# Neural-network predictions for possibly hypothetical materials

[ML-r²SCAN+rVV10 with HSE06 band edges] Pd (001) on top of LiTaO₃ (11−20): n-type Schottky barrier = 1.93 eV
[ML-r²SCAN+rVV10 with HSE06 band edges] CdS (110) (F-43m)/SiC (110) (F-43m) interface: Ev(film) - Ev(substrate) = -0.32 eV
[ML-DFT (r2SCAN)] Sr₂Ti₂SbPGaF₂ (I4mm): formation energy = -1.97 eV atom⁻¹
[ML-r²SCAN+rVV10] Ge₈S₁₄Cl₃F₁₃ (P2₁2₁2), (2 0 1)-oriented surface: γ_surf = 0.18 J/m2
[ML-DFT (r2SCAN)] CsGaUO₂(PO₄)₂ (P-1): static εr = 6.7
[ML-r²SCAN with HSE06 band edges] Y₂Se₃ (C2/m), N incorporated on the Se sublattice, growth conditions giving the lowest defect formation energy (remark: further charges may be stable): formation energy (EF = Eg/2) = 1.45 eV
[ML-DFT (r2SCAN)] Y₃Ru₂Pt (Pmm2): shear modulus μ = 41.6 GPa
[ML-DFT (r2SCAN)] Li2PdIn (I4mm), (105) surface: work function Φ = 3.51 eV
[ML-DFT (r2SCAN)] Al₁₂TlHg₃Ir₁₅Rh₅ (P-1): estimated electronic band gap = 0.00 eV
[ML-DFT (r2SCAN)] Ca3Pt8Au (R3m): estimated electronic band gap = 0.00 eV
[ML-DFT-PBEsol] ZrZn (R-3m): resistivity ρ at 300 K = 52 μΩ cm
[ML-r²SCAN on a learned potential's paths] Sc₅Sb₃ (P6₃/mcm), Sc vacancy migration, path: the easiest: migration barrier = 1.43 eV
[ML-HSE06 + spin-orbit coupling] Al₀.₄₃₇₅Ga₀.₅₆₂₅As/Al₀.₁₈₇₅Ga₀.₈₁₂₅As heterojunction grown on Ge(110) (remark: this method failed a lab check): Ec(second layer) - Ec(first layer) = -0.23 eV
[ML-HSE06 + spin-orbit coupling] In₀.₅₆₂₅Al₀.₄₃₇₅As₀.₈₁₂₅P₀.₁₈₇₅/GaAs₀.₃₇₅P₀.₆₂₅ heterojunction grown on GaAs(110) (remark: this method failed a lab check): Ec(second layer) - Ec(first layer) = 0.18 eV
[ML-DFT (r2SCAN)] Y₂SiAt₂ (P2₁), temperature: 300: isotopically pure average lattice thermal conductivity at 300 K (r2SCAN, BTE) = 2.05 W/mK
[ML-r²SCAN with HSE06 band edges] CaSb2O6 (P-31m), Fe on Sb's site, in the growth that favours it most (remark: further charges may be stable): formation energy (EF = Eg/2) = 1.92 eV